monoclinic intermetallic LaAu3Al (P2_1/m) was studied in ML-r2SCAN, where its single-crystal elastic constant C13 equals 80 GPa.
Within ML-r2SCAN, orthorhombic aluminum manganese nickel phosphide AlMn2NiP2 (Pmc2_1) is found to have a single-crystal elastic constant C13 of 59 GPa.
Within ML-r2SCAN, trigonal intermetallic Fe6Rh2Pt (P-3m1) is found to have a single-crystal elastic constant C13 of 142 GPa.
Within ML-r2SCAN+rVV10, EuTa2S6 (P-1) is found to have a single-crystal elastic constant C13 of 21 GPa.
Within ML-r2SCAN, tetragonal intermetallic SrCu2Pt2 (I4/mmm) is found to have a single-crystal elastic constant C13 of 97 GPa.
Within ML-r2SCAN, IrPd3Si4 (P4/mmm) is found to have a single-crystal elastic constant C13 of 143 GPa.
Within ML-r2SCAN+rVV10, monoclinic C6H6Cl2CsNO3S (P2_1/c) is found to have a single-crystal elastic constant C13 of 10 GPa.
Within ML-r2SCAN, SrCaMgGe2O7 (P21) is found to have a single-crystal elastic constant C13 of 54 GPa.
Within ML-r2SCAN, orthorhombic InSeF5 (Amm2) is found to have a single-crystal elastic constant C13 of 19 GPa.
monoclinic lanthanum copper sulfide La6CuS5 (C2/m) was studied in ML-r2SCAN, where its single-crystal elastic constant C13 equals 57 GPa.
Au3CoIr2 (P4/mmm) was studied in ML-r2SCAN, where its single-crystal elastic constant C13 equals 166 GPa.
tetragonal intermetallic Y2MgRu (P4/mmm) was studied in ML-r2SCAN, where its single-crystal elastic constant C13 equals 41 GPa.
Within ML-r2SCAN, Sr2AgRh (Amm2) is found to have a single-crystal elastic constant C13 of 27 GPa.
Within ML-r2SCAN, orthorhombic Ba(BH4)2 (Pbcn) is found to have a single-crystal elastic constant C13 of 12 GPa.
La3MnIn3Sn2 (P-62m) was studied in ML-r2SCAN, where its single-crystal elastic constant C13 equals 42 GPa.
InSeBr7 (Pc) was studied in ML-r2SCAN+rVV10, where its single-crystal elastic constant C13 equals 7 GPa.